Compound & Theory & Remark & Valence offset (film less substrate) [eV] \\
\hline
Pmn21 Cu3AsS4(110) on Ima2 Ba2In2O5(100) & ML-r2SCAN+rVV10 with HSE06 band edges & - & 0.5 \\
Pnma YAlO3 (001)/Pnma CaMnO3 (001) heterostructure & ML-r2SCAN+rVV10 with HSE06 band edges & - & 0.0 \\
I4/mmm K2HgO2 (110)/P4/nmm AlOBr (001) heterostructure & ML-r2SCAN+rVV10 with HSE06 band edges & - & 2.6 \\
Pnma GeSe (001)/R-3 MgTiO3 (10-14) heterostructure, coincidence cell 3 & ML-r2SCAN+rVV10 with HSE06 band edges & - & 3.5 \\
Fm-3m MgS (100)/P4_2/mnm ZnF2 (100) heterostructure & ML-r2SCAN+rVV10 with HSE06 band edges & - & 3.5 \\
R-3m KErS2 (10-14)/Cmce Ba2PdF6 (111) heterostructure & ML-r2SCAN+rVV10 with HSE06 band edges & 4f levels left out & 2.1 \\
Fm-3m HgF2 (110)/Fm-3m Rb2S (110) heterostructure & ML-r2SCAN+rVV10 with HSE06 band edges & - & -2.0 \\
Fd-3m Ge (111)/R-3m KHoS2 (0001) heterostructure & ML-r2SCAN+rVV10 with HSE06 band edges & 4f levels left out & 0.3 \\